A fitted model's guesses for real and hypothetical materials:

With ML-r2SCAN+U shifted to the HSE06 gap, we obtain for Ba3Cr2O7 (space group Cmc21) a long-wavelength refractive-index anisotropy of 0.14. With ML-r2SCAN meta-GGA, we obtain for Ca3 Mg3 Zn8 (space group Immm) a reflectivity at 633 nm of 75 %. Calculations on Al1 Ni1 S7 Y3 (space group P6_3) with ML-r2SCAN and HSE06 yield a highest polar longitudinal optical phonon frequency of 495 cm-1. With ML-r2SCAN+rVV10, we obtain for AgInO2(01-12) with a SnS2(0001) overlayer an interfacial dipole energy of -0.1 eV. With ML-r2SCAN meta-GGA, we obtain for Cu1 Ni4 (space group Ibam) a minimum unscreened plasma energy over polarizations of 5.8 eV. Calculations on Mo3 Pu1 (space group Immm) with ML-r2SCAN meta-GGA yield a hydrostatic bulk modulus of 167 GPa. With ML-r2SCAN meta-GGA, we obtain for Mo2 Pd1 (space group P2_1/m) an interband contribution to ε2 at 1.5 eV of 41. With ML-r2SCAN meta-GGA, we obtain for Al7 Ca2 Cu1 Pd7 Sr2 (space group C2/m) a lightness (L*) of 85. Calculations on the point defect Rh_Mg in Be2 Mg1 S3 (space group Cc) (in the growth that favours it most) with ML-r2SCAN with HSE06 band edges (remark: further charges may be stable) yield a formation energy E_f of the defect with charge 0 for a Fermi level at the top of the valence band of 1.0 eV. With ML-r2SCAN meta-GGA, we obtain for B2 Na1 V3 (space group P6/mmm) a reflectivity at 633 nm of 49 %. Calculations on Cu2PdBi2 (space group C2/m) with ML-r2SCAN+rVV10 yield an absolute spin polarisation at the Fermi level of 3 %. With ML-r2SCAN+rVV10, we obtain for TiN(001) on Ti-ended Ti5Si3(10−11) (Mn5Si3 structure) an equilibrium interface separation deq of 1.8 Å.